Estimated by a model fitted to DFT

monoclinic ZrO2, scandium on the zirconium site next to substitutional tungsten on the zirconium sublattice by ML-estimated HSE06 => binding energy (positive if they attract) (Sc_Zr(-1) + W_Zr(+2) → Sc_Zr–W_Zr(+1)) 0.55 eV
cubic Sc2O3, one Co atom in an interstitial position and Be at an interstitial site side by side by ML-HSE06 => binding energy for all-neutral constituents 0.58 eV
β-Si3N4 (P63/m), As on N's site next to Ti on Si's site by estimated HSE06 => complex binding energy for total charge -2 0.64 eV
Hf0.5Zr0.5O2 in hafnia's polar orthorhombic form, with Hf and Zr in alternate (001) planes, single Ta atom replacing Zr paired with a single Ta atom replacing Hf at nearest-neighbour distance by ML-HSE06 => binding energy of the pair in charge state 0 0.37 eV
α-Al2O3, Mn on the Al sublattice and substitutional As on the O site side by side by ML-estimated HSE06 => complex binding energy, As_O(+2) + Mn_Al(+1) → As_O–Mn_Al(+3) 1.23 eV
zircon, ZrSiO4, Sb interstitial [+1] by surrogate r2SCAN => energy barrier for diffusion (excluding formation) 0.56 eV
InGaZnO4 (P2/m), Fe at a site normally held by Ga immediately neighbouring the Ga vacancy, an ordered alloy by ML-estimated HSE06 => complex binding energy, Fe_Ga(0) + v_Ga(-2) → Fe_Ga–v_Ga(-2) 0.37 eV
silicon, Cu_i-Li_i complex by surrogate HSE06 (remark: shallow levels aren't counted) => energy of the +2/+1 transition above the valence band top 0.6 eV
zinc-blende SiC, Ni replacing a Si atom paired with Pt substituting for C by ML-predicted HSE06 (remark: shallow levels aren't counted) => ε(+2/+1) referenced to the valence band edge 0.75 eV
argutite (GeO2), P at a site normally held by O paired with substitutional Nb on the Ge site at nearest-neighbour distance by ML-HSE06 => neutral complex dissociation energy 2.04 eV
zinc-blende InP, extra, interstitial Be atom next to an extra, interstitial Cl atom by estimated HSE06 (remark: shallow levels aren't counted) => +3/+1 level below the conduction band minimum 1.17 eV
cubic BN, 1NN complex of the F-on-N substitution with the As_N substitutional defect by estimated HSE06 => binding energy (positive if they attract) (As_N(0) + F_N(0) → As_N–F_N(0)) 1 eV
HfO2 (Pca21), Si_Hf substitution beside Mn on the Hf site by estimated HSE06 => binding energy of the pair in charge state 0 0.34 eV
diamond, Si on C's site next to interstitial K by ML-predicted HSE06 => binding energy of the +1 complex -0.19 eV
zinc-blende ZnTe, Hf on Zn moving with a neighbouring V_Zn with charge 0 by ML-predicted HSE06 => migration enthalpy 1.52 eV
zinc-blende GaAs, 1NN complex of the La-on-Ga substitution with Ca occupying one Ga site by surrogate HSE06 => binding energy with the Fermi level at the conduction band's bottom -0.04 eV
α-quartz SiO2, nearest-neighbor pair of a carbon atom at an interstitial site and phosphorus at a silicon site by ML-HSE06 => binding energy (positive if they attract) (P_Si(+1) + C_i(+2) → P_Si–C_i(+3)) -1.95 eV
CuAu-I ordered InGaAs2, Ag-on-In substitution as a nearest neighbour of Ba occupying one Ga site, an ordered alloy by ML-HSE06 (remark: shallow levels aren't counted) => charge transition level (0/-1) below the conduction band minimum 0.38 eV
2H-WS2, Zr at a site normally held by W directly beside an empty S lattice site by ML-estimated HSE06 => binding energy in the neutral charge state 0.39 eV
B4 ZnO, nearest-neighbor pair of a potassium atom at an interstitial site and an extra, interstitial cobalt atom by ML-HSE06 (remark: shallow levels aren't counted) => +3/+2 level, VBM-referenced 0.81 eV
hexagonal GaN, Sr at a site normally held by Ga as a nearest neighbour of the F_N substitutional defect by ML-estimated HSE06 => energy lowering upon pairing, F_N(0) + Sr_Ga(-1) → F_N–Sr_Ga(-1) 1.27 eV
wurtzite AlN, As_N-Be_Al complex by ML-predicted HSE06 => binding energy (positive if they attract) (As_N(+3) + Be_Al(0) → As_N–Be_Al(+3)) 2.83 eV